Estimates for ideal, clean interfaces

## Cs$_2$PtC$_2$(11$\bar{2}$0) (P$\bar{3}$m1) on a MgO$_2$H$_2$(0001) (P$\bar{3}$m1) substrate
estimated r²SCAN+rVV10 results
interfacial work of separation: 0.4 J m⁻²

## TbAs(100) (Fm$\bar{3}$m) on a ZnAs(010) (Pbca) substrate
estimated r²SCAN+rVV10 results
remark: this method failed a lab check: work of separation
interfacial work of separation: 0.87 J m⁻²

## Fd-3m LaRu2(100) on P4/nmm NdOCl(001)
estimated r²SCAN+rVV10 results
remark: this method failed a lab check: work of separation
interfacial work of separation: 0.65 J m⁻²

## BiAlO$_3$(11$\bar{2}$0) (R3c) on a Li$_2$Te(110) (Fm$\bar{3}$m) substrate
estimated r²SCAN+rVV10 results
interfacial work of separation: 0.96 J m⁻²